Estimated by a model fitted to DFT

Q: What does surrogate HSE06 give for the tungsten–lithium complex (W_Al–Li_Al) in 2H-AlN (remark: shallow levels aren't counted)?
A: The E_c − ε(0/-1) is 2.14 eV.

Task: estimate the ML-predicted HSE06 result for the tungsten–silicon complex (W_Ga–Si_Ga) in α-GaN (remark: shallow levels aren't counted).
Answer: E_c − ε(+1/0) 0.03 eV

Task: estimate the ML-estimated HSE06 result for the beryllium–nitrogen complex (Be_i–N_O) in monoclinic ordered Hf0.5Zr0.5O2 [Pc] (an ordered alloy) (remark: shallow levels aren't counted).
Answer: E_c − ε(+3/+1) 4.18 eV

Q: What does ML-HSE06 give for P on Ge's site next to Re on Ge's site in zinc-blende SiGe [F-43m] (an ordered alloy) (remark: shallow levels aren't counted)?
A: The E_c − ε(+1/0) is 0.16 eV.